Rough figures, taken from calculations and perturbed at random

Calculations on N substituting for O as a nearest neighbour of Y on the Hf sublattice in polar orthorhombic HfO2 with approximate HSE06 yield a E_B (neutral) of 1.2 eV.
Calculations on one H atom in an interstitial position adjacent to substitutional Se on the S site in bulk 2H-MoS2 with approximate HSE06 yield a binding energy of the neutral pair of -0.13 eV.
Calculations on the La_Hf-Ti_Hf pair in HfZrO4 [Pc] (an ordered alloy) with approximate HSE06 (remark: the host may rearrange around La_Hf–Ti_Hf(+1); the host may rearrange around La_Hf(+1)) yield a binding energy associated with La_Hf(+1) + Ti_Hf(0) → La_Hf–Ti_Hf(+1) of 0.15 eV.
Calculations on a nearest-neighbor pair of Ga on the Si site and As on the Si site in silicon with approximate HSE06 yield a binding energy (positive if they attract) (As_Si(+1) + Ga_Si(-1) → As_Si–Ga_Si(0)) of 0.55 eV.
Calculations on a Cl_C substitution paired with titanium at a silicon site in 4H-SiC [P63mc] with approximate HSE06 yield an energy of the +2/+1 transition below the conduction band bottom of 0.9 eV.
Calculations on substitutional hafnium on the aluminum sublattice beside calcium substituting for aluminum in α-Al2O3 with approximate HSE06 yield a binding energy (positive if they attract) (Ca_Al(-1) + Hf_Al(+1) → Ca_Al–Hf_Al(0)) of 0.53 eV.
With approximate r2SCAN, we obtain for B in interstitial configuration in fluorite-type NiSi2 a kinetic barrier to long-range diffusion (at least along [1 0 0]) of 0.01 eV.
Calculations on Al on Si's site next to Ga on Si's site in α-quartz SiO2 with approximate HSE06 yield a binding energy (positive if they attract) (Al_Si(-1) + Ga_Si(0) → Al_Si–Ga_Si(-1)) of 1.23 eV.
With approximate HSE06, we obtain for the O monovacancy and a single N atom replacing O on neighbouring sites in cuprite Cu2O a binding energy when E_F lies at mid-gap of 0.37 eV.
Calculations on the F_O-F_O pair in litharge-type SnO with approximate HSE06 yield an association energy for F_O(+1) + F_O(+1) → F_O–F_O(+2) of 0.11 eV.
With approximate HSE06, we obtain for Al on Si's site next to C on Si's site in β-Si3N4 (remark: the host may rearrange around Al_Si–C_Si(+1)) a (+1/0) level measured from the valence band maximum of 0.09 eV.
With approximate HSE06, we obtain for Sr on La's site next to a vacancy of La in rhombohedral LaAlO3 [R-3c] (remark: Sr_La–v_La(0) has rearranged away from the named sites; the host may rearrange around Sr_La–v_La(0)) a pair binding energy (Sr_La(-1) + v_La(+1) → Sr_La–v_La(0)) of 0.72 eV.
Calculations on a complex of a vacant Ga site and an extra, interstitial H atom in wurtzite GaN with approximate HSE06 yield a location of ε(0/-1) above the valence band edge of 1.65 eV.
With approximate HSE06, we obtain for S substituting for P and substitutional S on the P site side by side in zinc-blende GaP [F-43m] a binding energy with the Fermi level at the valence band's top of -0.65 eV.
Calculations on a complex of N substituting for O and Sn on the In site in c-In2O3 with approximate HSE06 (remark: the host may rearrange around N_O–Sn_In(+3)) yield a thermodynamic charge transition level (+3/+2) from the valence band of 1 eV.
Calculations on the -1 state of the P interstitial in fluorite CaF2 with approximate r2SCAN yield a migration energy (within the (1 1 1) plane) of 0.72 eV.
With approximate HSE06, we obtain for an extra, interstitial H atom beside a Cl atom occupying a Se site in zinc-blende ZnSe a binding energy, neutral complex from neutral partners of 2.55 eV.
Calculations on Mo in interstitial configuration with charge +2 in GeO2 (α-quartz, unpaired electrons: 2) with approximate r2SCAN yield a rate-limiting migration barrier (along [0 0 1]) of 0.82 eV.
With approximate HSE06, we obtain for a nearest-neighbor pair of an Al vacancy and substitutional Hf on the Al sublattice in wurtzite AlN a +1/0 level relative to the VBM of 1.11 eV.
Calculations on S migration by the interstitial mechanism in Y2O3 [Ia-3] (bixbyite, charge +2) with approximate r2SCAN yield a migration energy (in all three dimensions) of 1.48 eV.
Calculations on the first-neighbour pair formed by the O monovacancy and the P_Si substitutional defect in hafnon, HfSiO4 with approximate HSE06 yield a +1/-1 level, VBM-referenced of 5.82 eV.
With approximate HSE06, we obtain for the nearest-neighbour pair of P on the Ge sublattice and one H atom in an interstitial position in diamond-cubic Ge (remark: at or just beyond a band edge in HSE06) a thermodynamic +2/0 level above the valence band of -0.16 eV.
Calculations on the N_O-Sr_Zr complex in monoclinic ZrO2 with approximate HSE06 (remark: N_O–Sr_Zr(+5) may not be converged) yield a E(+5/+3) − E_VBM of 0.58 eV.
With approximate HSE06, we obtain for the S_As-Zn_Ga pair in In0.5Ga0.5As, with In and Ga in alternate (001) planes (the real alloy is mostly random) a binding energy evaluated at mid-gap of 0.53 eV.
With approximate HSE06, we obtain for a single Ta atom replacing W as a nearest neighbour of O occupying one S site in 2H-WS2 [P63/mmc] a stabilization energy of the pair in O_S(0) + Ta_W(-1) → O_S–Ta_W(-1) of -0.14 eV.
With approximate HSE06, we obtain for substitutional Ca on the Ga sublattice next to Fe in place of one Ga atom in beta-Ga2O3 an energy of the 0/-1 transition above the valence band top of 1.34 eV.
Calculations on a complex of a Mg atom occupying a C site and O replacing a C atom in cubic diamond (C) with approximate HSE06 yield a binding energy (positive if they attract) (Fermi level at the conduction band's bottom) of 3.39 eV.
With approximate HSE06, we obtain for a nearest-neighbor pair of a Nb_Ti substitution and a F_O substitution in rutile (TiO2) (remark: sensitive to the host's soft mode) a neutral-state association energy of -0.17 eV.
Calculations on Al hopping via vacancies in Ta [Im-3m] (bcc, on Ta's site, paired with a vacancy of Ta) with approximate r2SCAN yield a migration barrier (in all three dimensions) of 0.33 eV.
With approximate HSE06, we obtain for the Sb_Sn-Zn_Sn complex in rutile SnO2 a ε(+1/0) referenced to the valence band edge of 0.58 eV.
With approximate HSE06, we obtain for a vacant Ga site as a nearest neighbour of the S_As substitutional defect in zinc-blende GaAs [F-43m] (remark: v_Ga can rearrange into a lower defect) a binding energy (Fermi level at the valence band's top) of 0.59 eV.
With approximate HSE06, we obtain for an empty Si lattice site directly beside a single O atom replacing N in Si2N2O [Cmc21] (remark: O_N–v_Si can rearrange into a lower defect) a 0/-1 level, VBM-referenced of 2.46 eV.